Surrogate-model predictions

Within ML-estimated r2SCAN+rVV10, the cubic AlAs(111)A/rhombohedral KPrTe$_{2}$(0001) interface is found to have an ideal work of separation (W$_{sep}$) of 0.31 J m-2. Within ML-estimated r2SCAN+rVV10, the trigonal Ni$_{2}$In$_{3}$(10$\bar{1}$0)/cubic Mo(110) interface is found to have an ideal work of separation (W$_{sep}$) of 3.42 J m-2. the cubic Mo$_{3}$Si(100)/tetragonal Ta$_{4}$N$_{5}$(001) interface was studied in ML-estimated r2SCAN+rVV10, where its ideal work of separation (W$_{sep}$) equals 3.28 J m-2. Within ML-estimated r2SCAN+rVV10, the orthorhombic Nb$_{2}$B$_{3}$(010)/tetragonal KN$_{3}$(100) interface (remark: this method failed a lab check: work of separation) is found to have an ideal work of separation (W$_{sep}$) of 1.2 J m-2. Within ML-estimated r2SCAN+rVV10, the hexagonal MgB$_{2}$(10$\bar{1}$1)/tetragonal LuPO$_{4}$(100) interface (remark: this method failed a lab check: work of separation) is found to have an ideal work of separation (W$_{sep}$) of 0.89 J m-2. Within ML-estimated r2SCAN+rVV10, the cubic TiTc(100)/orthorhombic Cu$_{2}$ZnSiS$_{4}$(010) interface (remark: this method failed a lab check: work of separation) is found to have an ideal work of separation (W$_{sep}$) of 2.05 J m-2. Within ML-estimated r2SCAN+rVV10, P-6m2 NbN(10-11) on Fm-3m ThSe(100) is found to have an ideal work of separation (W$_{sep}$) of 2.04 J m-2. the orthorhombic TlI(001)/orthorhombic Ca$_{3}$AsN(100) interface was studied in ML-estimated r2SCAN+rVV10, where its ideal work of separation (W$_{sep}$) equals 1.03 J m-2. Within ML-estimated r2SCAN+rVV10, Pm-3m Ti3InN(100) on P63/mmc Tb(10-10) is found to have an ideal work of separation (W$_{sep}$) of 2.58 J m-2. Within ML-estimated r2SCAN+rVV10, the orthorhombic HfSi$_{2}$(001)/monoclinic CoGe(100) interface is found to have an ideal work of separation (W$_{sep}$) of 3.04 J m-2. Within ML-estimated r2SCAN+rVV10, Fd-3m Bi2Ir2O7(100) on C2/c LuNbO4(010) (remark: this method failed a lab check: work of separation) is found to have an ideal work of separation (W$_{sep}$) of 1 J m-2. Within ML-estimated r2SCAN+rVV10, the orthorhombic YSi(111)/cubic Cu$_{3}$TaS$_{4}$(110) interface (remark: this method failed a lab check: work of separation) is found to have an ideal work of separation (W$_{sep}$) of 1.27 J m-2.